Rough figures, taken from calculations and perturbed at random.

For H_i-Pt_Si in diamond cubic silicon (remark: at or just beyond a band edge in HSE06), the approximate HSE06 transition level ε(2-/-) measured from the VBM is 0.85 eV.
Approximate r2SCAN predicts the transition level ε(0/+) measured from the VBM for Zn_Al-O_N in wurtzite aluminum nitride to be about 0.01 eV.
Note that the approximate HSE06 transition level ε(0/+) measured from the VBM for H_i-N_Ge in diamond-cubic germanium (remark: at or just beyond a band edge in HSE06) is about 0.67 eV.
The approximate PBE0 functional places the transition level ε(0/2+) measured from the VBM for V_O-C_O in ferroelectric orthorhombic hafnia at 3.24 eV.
In this work, the transition level ε(0/2+) measured from the VBM for C on O's site next to La on Al's site in alpha-Al2O3 (R-3c) (remark: the host may rearrange around C_O–La_Al(+2)) at the approximate HSE06 level is about 3.53 eV.
Our approximate HSE06 estimate of the transition level ε(0/+) measured from the VBM for Sn_Hf-Mg_Hf in monoclinic hafnia (remark: the host may rearrange around Mg_Hf–Sn_Hf(+1); a lower state of Mg_Hf–Sn_Hf(+1) may be missing) is about 0.28 eV.
The approximate PBE0 number for the transition level ε(-/0) measured from the VBM of V_Al-Zn_Al in alpha-aluminum oxide (remark: Zn_Al–v_Al(0) can rearrange into a lower defect; Zn_Al–v_Al can rearrange into a lower defect) is about 1.5 eV.
Within the approximate PBE0 approximation, the transition level ε(-/0) measured from the VBM for Sc_Hf-Nb_Hf in m-hafnia takes the value 4.32 eV.
Next is C on N's site in BN (F-43m), where approximate PBE0 puts the transition level ε(0/+) measured from the VBM at 1.09 eV.
When Sc_Hf-Nb_Hf in baddeleyite-type hafnia is treated with approximate r2SCAN, the transition level ε(-/0) measured from the VBM is 3.89 eV.
For the transition level ε(0/+) measured from the VBM of C_i-Al_Si in 4H-silicon carbide, approximate r2SCAN yields 0.94 eV.
Question: For V_Al-Ga_Al in wurtzite aluminum nitride (remark: Ga_Al–v_Al can rearrange into a lower defect), what is the transition level ε(3-/2-) measured from the VBM in approximate r2SCAN? Answer: about 2.1 eV.
[approximate r2SCAN] The transition level ε(-/0) measured from the VBM for V_Si-O_N in β-silicon nitride (#176) (remark: the host may rearrange around O_N–v_Si(0); the host may rearrange around O_N–v_Si(-1); O_N–v_Si can rearrange into a lower defect) is about 0.80 eV.
Within approximate r2SCAN, the transition level ε(2-/0) measured from the VBM for F_i-B_C in 4H-silicon carbide comes to 2.29 eV.
